Output of a DFT surrogate for possibly hypothetical materials.

* TiC(100)–ML ZrSe2 interface: ML-r2SCAN+rVV10 unrelaxed work of separation 0.54 J/m²
* WSi2(110)–ML HfS2 interface: ML-r2SCAN+rVV10 unrelaxed work of separation 0.80 J/m²